Estimates for ideal, clean interfaces

tetragonal Fe2B (211)/cubic Mo (100) stack by ML-r2SCAN+rVV10 → work of separation 4.97 J/m²
P21/c Pt5Se4(001) on Pnma LaScO3(001) by ML-r2SCAN+rVV10 (remark: this method failed a lab check: work of separation) → work of separation 0.87 J/m²
CuPd (110)–Ta-ended Ta2AlC (0001) interface by ML-r2SCAN+rVV10 (remark: this method has passed no lab check, and failed one on pairs that react) → work of separation 4.82 J/m²
Im-3m Na(110) on I4/mmm NbGa3(001) by ML-r2SCAN+rVV10 → work of separation 1.2 J/m²
CuPd (110)–RuSi (110) interface by ML-r2SCAN+rVV10 (remark: this method has passed no lab check, and failed one on pairs that react) → work of separation 3.67 J/m²
tetragonal SrHBr (001)/tetragonal Ba2ZrO4 (110) stack by ML-r2SCAN+rVV10 → work of separation 0.32 J/m²
monoclinic TaAs2 (20-1)/tetragonal Hf2Si (101) stack by ML-r2SCAN+rVV10 → work of separation 2.92 J/m²
tetragonal V8N (100)/cubic PdAs2 (100) stack by ML-r2SCAN+rVV10 → work of separation 3.65 J/m²
hexagonal Hf (0001)/cubic V (111) stack by ML-r2SCAN+rVV10 → work of separation 4.17 J/m²
hexagonal WB2 (10-12)/orthorhombic NiB (010) stack by ML-r2SCAN+rVV10 → work of separation 3.65 J/m²
Pnma IrGe(001) on P21 HfZrO4(001) [ferroelectric hafnia (100)] by ML-r2SCAN+rVV10 (remark: this method failed a lab check: work of separation) → work of separation 1.04 J/m²
hexagonal Zn (0001)/W (110) [Pm-3n] stack by ML-r2SCAN+rVV10 → work of separation 3.59 J/m²